glassy 25.4La2O3-21.3Al2O3-36.1SiO2-17.2Ta2O5 (mol%)
functional: ML-r²SCAN
remark: a learned potential made the glass
formation energy: -3.27 eV/atom

tetragonal CuBSe2(101)/orthorhombic potassium trisulfide (010) heterojunction
functional: ML-r2SCAN+rVV10 with HSE06 band edges
valence offset (film less substrate): 0.67 eV

trigonal Al4Ga2S9 (P-3c1)
functional: ML-r2SCANh
energy of formation: -1.06 eV/atom

monoclinic AlCo4Y4 (C2/m)
functional: ML-r²SCAN
shear modulus: 26.4 GPa